Task: estimate the ML-r²SCAN, from the Fermi surface result for Ag2Pt (Cmcm).
Answer: average plasma frequency ωp 6.16 eV

Q: What does ML-r2SCAN meta-GGA give for Ti2Fe2Al3 (P6/mmm)?
A: The ħω_p is 2.46 eV.

Task: estimate the ML-r2SCAN meta-GGA result for Zr2AuP (R-3m).
Answer: ħω_p 3.37 eV

Q: What does ML-r2SCAN meta-GGA give for BaPt4Sn (C2/m)?
A: The ħω_p is 3.50 eV.

Task: estimate the ML-r2SCAN meta-GGA result for ZrRh3Au2 (P-3m1).
Answer: ħω_p 3.75 eV

Q: What does ML-r2SCAN meta-GGA give for Sc5Tl2Bi2 (Cmce)?
A: The ħω_p is 1.26 eV.

Q: What does ML-r2SCAN meta-GGA give for Ca7Al2ZnSb3 (P31)?
A: The ħω_p is 1.49 eV.

Task: estimate the ML-r²SCAN+rVV10 result for SrLa2GeN (P4/mmm).
Answer: ħω_p 3.36 eV

Task: estimate the ML-r2SCAN meta-GGA result for Sc5PdAl4 (P4/mmm).
Answer: ħω_p 3.22 eV

Task: estimate the ML-r2SCAN meta-GGA result for Ga36Sn24Ge5 (I4/mmm).
Answer: ħω_p 3.59 eV

Task: estimate the ML-r²SCAN, from the Fermi surface result for Ti2Ge (I4/mmm).
Answer: average plasma frequency ωp 2.98 eV

Q: What does ML-r2SCAN meta-GGA give for Mg11Pd3PtAu (C2/m)?
A: The ħω_p is 5.84 eV.

Q: What does ML-r2SCAN meta-GGA give for HfTiCN (R3m)?
A: The plasma energy ħω_p (r2SCAN) is 6.12 eV.

Q: What does ML-r2SCAN meta-GGA give for CaC6H (P-6m2)?
A: The plasma energy ħω_p (r2SCAN) is 4.94 eV.

Task: estimate the ML-r2SCAN meta-GGA result for Pd2Au7 (P-31m).
Answer: ħω_p 7.09 eV

Q: What does ML-r2SCAN meta-GGA give for MgAgAuGa (F-43m)?
A: The ħω_p is 7.84 eV.